Machine-learning estimates, not calculations

Zr3O(10-11) grown on BaSrTi2O6(110) [perovskite (100)] was studied in ML-predicted r2SCAN+rVV10 (remark: this method failed a lab check: work of separation), where its interface separation energy equals 2.69 J/m2.
Within ML-predicted r2SCAN+rVV10, TaN(10-10) [P-62m] grown on YPt3(111) is found to have an interface separation energy of 4.64 J/m2.
Within ML-predicted r2SCAN+rVV10, Ba2Nb5O9(001) grown on VB(010) is found to have an interface separation energy of 4.58 J/m2.
Within ML-predicted r2SCAN+rVV10, NbB2(10-11) grown on Ag(100) is found to have an interface separation energy of 2.23 J/m2.
Within ML-predicted r2SCAN+rVV10, P6/mmm NbAu2(10-11) on P63/mmc Be(0001) is found to have an interface separation energy of 3.3 J/m2.
Within ML-predicted r2SCAN+rVV10, MgTe2(100) grown on LiZnN(100) is found to have an interface separation energy of 0.57 J/m2.
Within ML-predicted r2SCAN+rVV10, Ta4AlC3(0001) grown on Au(111) is found to have an interface separation energy of 3.92 J/m2.
Within ML-predicted r2SCAN+rVV10, tetragonal HfO2(101) grown on Ca3SnO(100) is found to have an interface separation energy of 1.2 J/m2.
ScS(100) grown on LaSeF(10-10) was studied in ML-predicted r2SCAN+rVV10 (remark: this method failed a lab check: work of separation), where its interface separation energy equals 0.66 J/m2.
Within ML-predicted r2SCAN+rVV10, Cu(111) grown on Mo2C(010) is found to have an interface separation energy of 3.78 J/m2.
Within ML-predicted r2SCAN+rVV10, Rh(100) grown on Al(111) is found to have an interface separation energy of 5.5 J/m2.
Within ML-predicted r2SCAN+rVV10, ZrN(100) grown on Nb5N6(10-10) is found to have an interface separation energy of 2.66 J/m2.
NiTe2(0001) grown on GdNbO4(110) was studied in ML-predicted r2SCAN+rVV10 (remark: this method failed a lab check: work of separation), where its interface separation energy equals 0.4 J/m2.
P63/mmc Ru(0001) on Fd-3m TiW(100) [bcc (100)] was studied in ML-predicted r2SCAN+rVV10, where its interface separation energy equals 5.09 J/m2.
Within ML-predicted r2SCAN+rVV10, BaI2(001) grown on Bi2MoO6(100) is found to have an interface separation energy of 0.7 J/m2.
Fe(110) on SrSnO3(001) (orthorhombic perovskite structure) was studied in ML-predicted r2SCAN+rVV10 (remark: this method failed a lab check: a work of adhesion's change between two substrates), where its work of interfacial separation per unit area equals 2.5 J/m2.
CuRhO2(01-12) grown on cubic CdS(100) was studied in ML-predicted r2SCAN+rVV10, where its interface separation energy equals 1.29 J/m2.
LaZn5(10-10) grown on Ho(0001) was studied in ML-predicted r2SCAN+rVV10, where its interface separation energy equals 2.77 J/m2.
Within ML-predicted r2SCAN+rVV10, MgSiAs2(001) grown on orthorhombic CsPbBr3(010) is found to have an interface separation energy of 0.72 J/m2.
Within ML-predicted r2SCAN+rVV10, InPS4(100) grown on La2O2S(0001) is found to have an interface separation energy of 0.28 J/m2.
ScRh3(110) grown on HfC(100) was studied in ML-predicted r2SCAN+rVV10, where its interface separation energy equals 3.18 J/m2.
Within ML-predicted r2SCAN+rVV10, Fm-3m YH2(110) on Fm-3m NiSi2(111) is found to have an interface separation energy of 1.97 J/m2.
Within ML-predicted r2SCAN+rVV10, LaRu2(111) grown on BaO2(001) (remark: this method failed a lab check: work of separation) is found to have an interface separation energy of 3.34 J/m2.
Fm-3m Ag(110) on Pm-3m ScPt3(110) was studied in ML-predicted r2SCAN+rVV10, where its interface separation energy equals 3.72 J/m2.
R-3m MoB2(10-11) on I4/mmm TiH2(112) was studied in ML-predicted r2SCAN+rVV10, where its interface separation energy equals 3.42 J/m2.
Within ML-predicted r2SCAN+rVV10, Pm-3m LuMg(100) on I41/a CaZnF4(101) (remark: this method failed a lab check: work of separation) is found to have an interface separation energy of 2.89 J/m2.
MoN(10-11) grown on SrRuO3(100) was studied in ML-predicted r2SCAN+rVV10, where its interface separation energy equals 3.04 J/m2.
Within ML-predicted r2SCAN+rVV10, ZrN(100) grown on LiC(011) (remark: this method failed a lab check: work of separation) is found to have an interface separation energy of 1.51 J/m2.
Ru4Si3(001) grown on TiAl3(112) was studied in ML-predicted r2SCAN+rVV10, where its interface separation energy equals 3.79 J/m2.
TaB(111) grown on RbLuO2(10-14) was studied in ML-predicted r2SCAN+rVV10 (remark: this method failed a lab check: work of separation), where its interface separation energy equals 1.2 J/m2.
Within ML-predicted r2SCAN+rVV10, Cu3Al(001) grown on Ni(111) is found to have an interface separation energy of 4.06 J/m2.
Ir(100) grown on TaN(11-20) [P-6m2] was studied in ML-predicted r2SCAN+rVV10, where its interface separation energy equals 4.78 J/m2.